Surrogate-model predictions

Within ML-estimated r²SCAN+rVV10, an ε-Ni3N (11-21)/cubic Ir (111) junction is found to have a W_sep of 4.56 J/m2.
Within ML-estimated r²SCAN+rVV10, I41md NbP(101) on Cmcm Nb2B3(010) is found to have a W_sep of 3.79 J/m2.
Within ML-estimated r²SCAN+rVV10, a cubic Laves phase NdMg2 (111)/inverse perovskite Ti3InN (110) junction is found to have a W_sep of 2.75 J/m2.
Within ML-estimated r²SCAN+rVV10, R-3m PdCoO2(0001) on Cmcm InBr(010) (remark: this method failed a lab check: work of separation) is found to have a W_sep of 1.98 J/m2.
Within ML-estimated r²SCAN+rVV10, a cubic LaPt2 (110)/body-centered cubic K (110) junction is found to have a W_sep of 0.87 J/m2.
an orthorhombic BaZnOS (110)/cubic HgF2 (111) junction was studied in ML-estimated r²SCAN+rVV10, where its W_sep equals 1.44 J/m2.
a tetragonal ZnSiAs2 (110)/ReO3-type ScF3 (110) junction was studied in ML-estimated r²SCAN+rVV10, where its W_sep equals 0.82 J/m2.
an α-Ti2Se (110)/monoclinic MoTe2 (001) junction was studied in ML-estimated r²SCAN+rVV10, where its W_sep equals 1.93 J/m2.
the interface between Au (001) and TiC (110) was studied in ML-estimated r²SCAN+rVV10 (remark: this method has passed no lab check, and failed one on pairs that react), where its W_sep equals 2.86 J/m2.
a cubic CoAl (110)/orthorhombic Si2N2O (110) junction was studied in ML-estimated r²SCAN+rVV10 (remark: this method failed a lab check: work of separation), where its W_sep equals 1.93 J/m2.
Within ML-estimated r²SCAN+rVV10, I41/a BaMoO4(101) on P42/mnm ZnF2(101) is found to have a W_sep of 0.71 J/m2.
a bct In (001)/FeSi-type PdGa (100) junction was studied in ML-estimated r²SCAN+rVV10, where its W_sep equals 1.69 J/m2.
Within ML-estimated r²SCAN+rVV10, I41/amd Mo2N(001) on R-3 CrCl3(0001) (remark: this method failed a lab check: work of separation) is found to have a W_sep of 0.59 J/m2.
Within ML-estimated r²SCAN+rVV10, an orthorhombic TiSi (110)/monoclinic TaON (100) junction (remark: this method failed a lab check: work of separation) is found to have a W_sep of 1.62 J/m2.
Within ML-estimated r²SCAN+rVV10, Pnma ZrGe(001) on Pbcn W2C(101) is found to have a W_sep of 3.89 J/m2.
Within ML-estimated r²SCAN+rVV10, a monoclinic TaTe2 (20-1)/monoclinic Ir4Si5 (10-1) junction is found to have a W_sep of 1.16 J/m2.